# Properties predicted by machine learning for known or invented materials

aluminum(001)/Ti-ended Ti2SC(0001) (211 MAX structure) interface | ML-r2SCAN+rVV10 (remark: this method failed a lab check) | interface separation energy 3.85 J m⁻²